Approximate values from a learned model for real and hypothetical materials

Calculations on the a-SiO$_2$/a-HfO$_2$ heterostructure with a ternary oxide interlayer of 75 cation% Nb and 25 cation% Ho with ML-r²SCAN (remark: a learned potential made the glass; this method failed a lab check; the HfO2 is largely crystalline) yield a threshold shift of -0.146 V. With ML-r²SCAN, we obtain for amorphous SiO2/HfO2 with an oxide layer of 75% Dy and 25% Hg (remark: a learned potential made the glass; this method failed a lab check; the HfO2 is largely crystalline) a threshold shift of -0.661 V. With ML-r²SCAN, we obtain for the a-SiO$_2$/a-HfO$_2$ heterostructure with a ternary oxide interlayer of 75 cation% Te and 25 cation% La (remark: a learned potential made the glass; this method failed a lab check; the HfO2 is largely crystalline) a threshold shift of -0.728 V. With ML-r²SCAN, we obtain for amorphous SiO2/HfO2 with an oxide layer of 50% Ga and 50% Yb, at 3.6×10¹⁴ cations/cm² (remark: a learned potential made the glass; this method failed a lab check; the HfO2 is largely crystalline) a threshold shift of -0.069 V.